Y$_{2}$SiO$_{5}$ (yttrium orthosilicate) (space group I4$_{1}$/amd, No. 141) / ML-r2SCAN / electron band mass: 0.71 m_0
Y3BiSe7 (space group P-1), (001) surface, from the bulk band edges / ML-r2SCAN / ionisation energy: 5.44 eV
ZrCrBa$_{2}$O$_{6}$(1 1 0) (space group I4/mmm, No. 139) / ML-r2SCAN+U / ionisation energy: 4.60 eV
BiNdRbB$_{3}$O$_{8}$(10$\bar{1}$4) (space group R$\bar{3}$, No. 148) / ML-r2SCAN (remark: 4f levels left out) / ionisation energy: 5.46 eV
KAlF$_{4}$(001)/In$_{2}$O$_{3}$(100) stack / ML-r2SCAN+rVV10 with HSE06 band edges / VBM of KAlF$_{4}$ relative to In$_{2}$O$_{3}$: -2.64 eV
amorphous Zr59Ni32La9 / ML-r2SCAN (remark: a learned potential made the glass) / formation energy: -0.16 eV/atom
film of Be$_{2}$Fe on ZnO(000$\bar{1}$) / ML-r2SCAN / areal energy density of the interface: -2.39 J/m2
bismutocolumbite (BiNbO$_{4}$), $\mathrm{v_{Bi}}$ migration, ion charge: 3, path: the easiest / ML-r2SCAN on a learned potential's paths / E$_{m}$: 2.06 eV